Estimates, from a fitted model

compound | ML-estimated elastic stiffness constant C33 [GPa]
EuGe2: 103
In2CF2: 74
chromium sulfide (Cr₁₅S₁₉): 156
TeTl₆Se₁₂: 44.2
Dy₀.₉₅Pr₀.₀₅ intermetallic: 75
Sr4.08Ba2.92Co6O18: 214
CsSc₄Te₂GaSe₆: 65
InMo3Zn18: 179